# Output of a DFT surrogate for possibly hypothetical materials (not calculations)

V(110)/W<sub>2</sub>B(101) (CuAl2 structure) / ML-r²SCAN+rVV10 (remark: this method failed a lab check) / contact angle 26 degrees